Estimates for ideal, clean interfaces

When V$_2$GaC (0001)/VH$_2$ (110) is calculated with ML-r2SCAN+rVV10, the work per unit area to separate the interface into two free surfaces is 4.01 J/m2. We ran ML-r2SCAN+rVV10 on Y$_6$WO$_{12}$ (01-12)/KO (110) and found that its work per unit area to separate the interface into two free surfaces is 1.16 J/m2.